{"compound": "Zr4O5N2", "space_group": "C2/m", "method": "ML-r²SCAN+U, with HSE06's ε∞", "static dielectric constant κ": 20}
{"compound": "CaLi4P2", "space_group": "P3112, no. 151", "method": "ML-HSEsol", "static dielectric constant κ": 15}
{"compound": "RbK2HoP2O8", "space_group": "P-3m1, no. 164", "method": "ML-r²SCAN", "static dielectric constant κ": 9}
{"compound": "SnSrF6", "space_group": "R-3, no. 148", "method": "ML-r²SCAN", "static dielectric constant κ": 5.1}
{"compound": "MgAg2SiSe4", "space_group": "Pc, no. 7", "method": "ML-HSE06", "static dielectric constant κ": 8}
{"compound": "Dy2Ba3S6", "space_group": "I4/mmm, no. 139", "method": "ML-r²SCAN and r²SCAN+rVV10", "static dielectric constant κ": 18}
{"compound": "Ga8CoZn3O16", "space_group": "P-4m2, no. 115", "method": "ML-r²SCAN+U and HSE06", "static dielectric constant κ": 10}
{"compound": "VCs2OF5", "space_group": "C2/c, no. 15", "method": "ML-HSE06", "static dielectric constant κ": 6.4}
{"compound": "Sr24Si8SbH4N3", "space_group": "P2/m, no. 10", "method": "ML-r²SCAN", "static dielectric constant κ": 28}
{"compound": "B (boron)", "space_group": "Fd-3m, no. 227", "method": "ML-r²SCAN", "static dielectric constant κ": 9}
{"compound": "WHo3O7", "space_group": "C2221, no. 20", "method": "ML-r²SCAN+U, with HSE06's ε∞", "static dielectric constant κ": 28}
{"compound": "PtBi6Ga12Ca16S42", "space_group": "P-1, no. 2", "method": "ML-r²SCAN", "static dielectric constant κ": 19}